These calculated values have been blurred a little, so none is exact

Within approximate HSE06, Si in interstitial configuration in charge state +4 in Y2O3 (bixbyite) is found to have a hopping barrier for long-range diffusion (in all three dimensions) of 3.36 eV.
A nearest-neighbor pair of Si in place of one N atom and O replacing a N atom in β-Si3N4 was studied in approximate HSE06 (remark: the host may rearrange around O_N(-1)), where its binding energy of the pair in charge state -2 equals -0.15 eV.
A complex of a Ge vacancy and a H_i interstitial in diamond-cubic Ge [Fd-3m] was studied in approximate HSE06, where its neutral binding energy equals 1.94 eV.
A nearest-neighbor pair of a missing La atom and substitutional F on the O sublattice in hexagonal La2O3 was studied in approximate HSE06 (remark: F_O–v_La can rearrange into a lower defect), where its position of the -3/-4 level above the VBM equals 5.01 eV.
Diffusion of interstitial vanadium in gallium(III) arsenide (GaAs) (q=+2, unpaired electrons: 3) was studied in approximate HSE06, where its migration barrier in all three dimensions equals 1.54 eV.
The O_N-O_N complex in Si2N2O [Cmc21] was studied in approximate HSE06 (remark: the host may rearrange around O_N–O_N(-1)), where its -1/-2 level, VBM-referenced equals 5.01 eV.
Within approximate HSE06, a vacancy of Al next to interstitial H in θ-Al2O3 is found to have a binding energy (positive if they attract) (between neutral defects) of 6.21 eV.
Br_int with charge -1 in bulk 2H-WSe2 was studied in approximate r2SCAN (remark: r2SCAN's barrier changed by -0.36 eV from the smaller supercell to the larger, so it may not be converged in the cell's size), where its hopping barrier for long-range diffusion (within the (0 0 1) plane) equals 1.55 eV.
Within approximate r2SCAN, Si_Al bound to a nearest-neighbour Al vacancy in the -2 charge state in zinc-blende AlAs is found to have a kinetic barrier to long-range diffusion (in all three dimensions) of 2.62 eV.
Within approximate r2SCAN, the +2 state of vacancy-assisted S on O sites (with V_O) in LiTaO3 (rhombohedral) (remark: The lowest form's or the saddle's largest moves, in the smaller cell and then in HSE06, add up to over 0.8 Å, so HSE06's value is less sure) is found to have a migration barrier (within the (0 0 1) plane) of 1.58 eV.
In_Ge with a neighbouring V_Ge carrying total charge -5 in rutile GeO2 was studied in approximate r2SCAN (remark: The guest and the vacancy have formal charges of one sign, so they may repel, and be kept together only by the definition), where its diffusion barrier (along [1 -1 0]) equals 2.39 eV.
Cl on O's site next to Li on Zn's site in B4 ZnO was studied in approximate HSE06 (remark: Li_Zn probably holds its hole too weakly here), where its complex binding energy, Cl_O(+1) + Li_Zn(-1) → Cl_O–Li_Zn(0) equals 0.94 eV.
Within approximate HSE06, the nearest-neighbour configuration of one N atom in place of a host B atom and Be occupying one B site in bulk hexagonal BN is found to have a transition level for 0/-1 relative to the VBM of 2.73 eV.
A complex of C at a site normally held by O and the C-on-O substitution at nearest-neighbour separation in Hf0.5Zr0.5O2 in hafnia's polar orthorhombic form, with Hf and Zr in alternate (001) planes was studied in approximate HSE06 (remark: the host may rearrange around C_O–C_O(+8); C_O–C_O(+8) may not be converged; the host may rearrange around C_O–C_O(+6); C_O–C_O(+6) may not be converged; a level of C_O–C_O may be missing), where its position of the +8/+6 level above the VBM equals 1.33 eV.
A vacancy left by a missing O atom with F occupying one O site as its nearest neighbour in rutile SnO2 was studied in approximate HSE06, where its equilibrium binding energy at mid-gap equals -0.2 eV.
Within approximate HSE06, the nearest-neighbour pair of substitutional Ca on the Hf site and substitutional La on the Hf site in monoclinic HfO2 (remark: the host may rearrange around Ca_Hf–La_Hf(0); the host may rearrange around Ca_Hf(0)) is found to have a reaction energy gain for Ca_Hf(0) + La_Hf(0) → Ca_Hf–La_Hf(0) of 1.08 eV.